# Properties predicted by machine learning for real and hypothetical materials

monoclinic AgTeWO₇ [#4] by ML-HSE06 → predicted band gap 1.7 eV
monoclinic C₁₂H₁₄O₇ [#4] by ML-HSE06 → predicted band gap 5.2 eV
triclinic MnPo₇O₁₆ [#1] by ML-HSE06 → predicted band gap 2.5 eV
triclinic AlC₈O₄F₄·4H₂O [#2] by ML-HSE06 → predicted band gap 4.3 eV